Estimates from a network trained on simulations (not calculations):

- La2Ti3Fe2SiO14 in #2: ML-HSE06 hybrid DFT predicted E_g^dir 3.90 eV
- BaInAlO4 in #23: ML-r2SCAN meta-GGA predicted E_g^dir 3.32 eV
- Mg2CuTi3(PO4)6 in #146: ML-r2SCAN+U predicted E_g^dir 1.37 eV
- Rb3VSe4 in #217: ML-r2SCAN meta-GGA predicted E_g^dir 1.50 eV
- Ga2AlSbTe6 in P21/c: ML-r2SCAN+rVV10 predicted E_g^dir 1.13 eV
- Ca2HfPbO6 in P21/c: ML-r2SCAN meta-GGA predicted E_g^dir 3.08 eV
- Mg14Co2Bi2O19 in #1: ML-HSE06 hybrid DFT predicted E_g^dir 2.87 eV
- C13H13NO6 in #2: ML-HSE06 hybrid DFT predicted E_g^dir 3.20 eV